Output of a DFT surrogate (not simulated directly):

ML-HSE06 hybrid DFT run on CsPa₄N₆F₄(001) surface (C2/m), from the bulk band edges finished: IP = 2.21 eV
ML-r2SCAN meta-GGA run on NaSrTaO₄(010) surface (Pnma), from the bulk band edges finished: IP = 5.51 eV